Estimated by a model fitted to DFT

compound, method, ideal work of separation (W_sep) [J/m2]
Ti2C(110) (Fd-3m)/NbAs(001) (I41md) interface, ML-estimated r2SCAN+rVV10, 3.74